Task: estimate the ML-r2SCAN result for ZnMo4N2S [P-6m2].
Answer: average speed of sound 3.97 km s⁻¹

Task: estimate the ML-r2SCAN result for Pd2InF11 [C2/c].
Answer: average speed of sound 2.65 km s⁻¹

Task: estimate the ML-r2SCAN result for Cr2LaNaO8 [I-4m2].
Answer: average speed of sound 2.72 km s⁻¹

Q: What does ML-r2SCAN give for GaIn2Pd4Ca [R-3m]?
A: The average speed of sound is 1.90 km s⁻¹.